Neural-network predictions for real and hypothetical materials.

With ML-r²SCAN, we obtain for OsMn7N4 (P-3m1) a modulus of elasticity in shear of 90 GPa.
With ML-r²SCAN, we obtain for RbAlO2 (I-42d) a modulus of elasticity in shear of 40.5 GPa.
Calculations on LaPt2Al10 (Fmmm) with ML-r²SCAN yield a modulus of elasticity in shear of 53 GPa.
Calculations on Ba2RhSbN (P4/mmm) with ML-GGA-PBEsol yield a modulus of elasticity in shear of 30.9 GPa.
With ML-r2SCAN+U, we obtain for V(C4O4)(OH)·3H2O (P-1) a modulus of elasticity in shear of 14.5 GPa.
With ML-r²SCAN, we obtain for Li2In3SbO8 (R-3m) a modulus of elasticity in shear of 51 GPa.
Calculations on Eu2GeTe4 (P21) with ML-r2SCAN+rVV10 yield a modulus of elasticity in shear of 15.6 GPa.
Calculations on MnZrGeN (R3m) with ML-r²SCAN yield a modulus of elasticity in shear of 65 GPa.